Task: estimate the ML-DFT (r2SCAN) result for In1 Pt3 Rh2 [P-3m1].
Answer: interband ε2 (0.75 eV) 86

Q: What does ML-DFT (r2SCAN) give for Ge6 Ir9 La2 Mg4 Si4 [I-4m2]?
A: The interband ε2 (0.75 eV) is 17.0.

Q: What does ML-DFT (r2SCAN) give for Au1 Mg2 Rh1 [R-3m]?
A: The interband ε2 (0.75 eV) is 33.7.

Q: What does ML-DFT (r2SCAN) give for Nb2 Pt6 Rh1 [C2/m]?
A: The interband ε2 (0.75 eV) is 67.

Q: What does ML-DFT (r2SCAN) give for SiPdPt4Rh2 [C2/m]?
A: The interband ε2 (0.75 eV) is 94.

Task: estimate the ML-DFT (r2SCAN) result for Al4 Ga1 W1 [P6<sub>3</sub>22].
Answer: interband ε2 (0.75 eV) 13.8

Task: estimate the ML-DFT (r2SCAN) result for Al1 Li1 N12 Pd6 [Imma].
Answer: interband ε2 (0.75 eV) 19.7

Task: estimate the ML-DFT (r2SCAN) result for Ga1 Mg1 Nb2 [Pmmm].
Answer: interband ε2 (0.75 eV) 36.3

Q: What does ML-DFT (r2SCAN) give for Ac3Cu4Ga4 [Immm]?
A: The interband ε2 (0.75 eV) is 50.1.

Task: estimate the ML-DFT (r2SCAN) result for Au1 Co2 Rh5 Zn1 Zr5 [C2/m].
Answer: interband ε2 (0.75 eV) 46.7

Task: estimate the ML-DFT (r2SCAN) result for Co4 Nb4 Y1 Zn3 [R-3].
Answer: interband ε2 (0.75 eV) 43.6

Q: What does ML-DFT (r2SCAN) give for Co1 Ni4 Si5 Ti1 Zr2 [Pmmm]?
A: The interband ε2 (0.75 eV) is 38.0.

Q: What does ML-DFT (r2SCAN) give for B2 Ca3 Ni6 Ru1 [Cm]?
A: The interband ε2 (0.75 eV) is 52.

Q: What does ML-DFT (r2SCAN) give for Al2 Sc1 Si4 [P4<sub>2</sub>/mnm]?
A: The interband ε2 (0.75 eV) is 54.

Q: What does ML-DFT (r2SCAN) give for Al2 N1 [P-3m1]?
A: The interband ε2 (0.75 eV) is 12.6.

Q: What does ML-DFT (r2SCAN) give for Au2 Ni3 Pt1 Y2 [P3m1]?
A: The interband ε2 (0.75 eV) is 48.5.

Task: estimate the ML-DFT (r2SCAN) result for Ga2 Mg1 Sc1 [Cmcm].
Answer: interband ε2 (0.75 eV) 34.3

Task: estimate the ML-DFT (r2SCAN) result for C6 Nb5 Ta1 [C2/m].
Answer: interband ε2 (0.75 eV) 18.9

Task: estimate the ML-DFT (r2SCAN) result for Ir1 Sc8 Zn2 [C2/m].
Answer: interband ε2 (0.75 eV) 41.0

Task: estimate the ML-DFT (r2SCAN) result for Ag3 Re2 Rh1 Si2 Y4 [P4/mmm].
Answer: interband ε2 (0.75 eV) 34.3

Q: What does ML-r2SCAN+rVV10 give for Ag5 Al1 Os1 S3 Se4 [Pmm2]?
A: The interband ε2 (0.75 eV) is 5.1.

Q: What does ML-DFT (r2SCAN) give for Nb3 Ni6 Pb1 Te2 Ti3 [R3m]?
A: The interband ε2 (0.75 eV) is 22.2.

Q: What does ML-DFT (r2SCAN) give for Ca2 Ga3 Ni10 Sc3 Y1 [Cm]?
A: The interband ε2 (0.75 eV) is 50.9.

Q: What does ML-DFT (r2SCAN) give for In2 Sr3 W4 [C2/m]?
A: The interband ε2 (0.75 eV) is 27.0.

Task: estimate the ML-DFT (r2SCAN) result for Ca1 Cu1 Mg1 Sn1 [F-43m].
Answer: interband ε2 (0.75 eV) 11.0

Q: What does ML-DFT (r2SCAN) give for Ag4 Ni1 Pd1 [P4/nmm]?
A: The interband ε2 (0.75 eV) is 38.7.

Q: What does ML-r2SCAN+rVV10 give for Au1 Bi2 Cu16 Mn2 Si2 [Pmm2]?
A: The interband ε2 (0.75 eV) is 63.

Task: estimate the ML-DFT (r2SCAN) result for Ba2 Ca2 Cu3 Y1 [P4/mmm].
Answer: interband ε2 (0.75 eV) 38.8

Task: estimate the ML-DFT (r2SCAN) result for Ir5 Mo3 [Cmmm].
Answer: interband ε2 (0.75 eV) 85

Q: What does ML-DFT (r2SCAN) give for Al1 B2 Fe1 Rh4 Sc2 [Pmc2<sub>1</sub>]?
A: The interband ε2 (0.75 eV) is 33.1.

Task: estimate the ML-r2SCAN+rVV10 result for La1 Mo4 Ru1 Tc2 Y2 [R-3m].
Answer: interband ε2 (0.75 eV) 63

Q: What does ML-DFT (r2SCAN) give for Na6Ca9Co4N20 [P4/mmm]?
A: The interband ε2 (0.75 eV) is 7.1.